rhombohedral ScGa(BO3)2 (space group R-3); ML-r²SCAN; static k value 11.6
hexagonal Y6(LaO3)5F3 (space group P63/m); ML-r²SCAN; static k value 18.5
MgMoO4 (space group F-43m); ML-r2SCANh; static k value 3.62
rhombohedral Ca3NpO6 (space group R-3); ML-r2SCAN and HSE06; static k value 10.2
BaTa(PO4)2 (space group C2/m); ML-r²SCAN; static k value 10.9
tetragonal Ca2SrHf2O7 (space group I4/mmm); ML-r²SCAN; static k value 56.6
rhombohedral Ge8Ru3WO24 (space group R32); ML-r2SCAN+U and HSE06; static k value 10.0
monoclinic GaWLaO6 (space group C2); ML-r²SCAN; static k value 22.8
tetragonal LiBSe2 (space group P-4m2); ML-r2SCAN and PBEsol+U; static k value 9.2
monoclinic CsKHgGeTe4 (space group C2/c); ML-r2SCAN+rVV10, with HSE06's ε∞; static k value 11.5
monoclinic LaGaTiO5 (space group C2/c); ML-r²SCAN; static k value 59.9
rhombohedral NaNbN2 (space group R3); ML-HSE06; static k value 11.8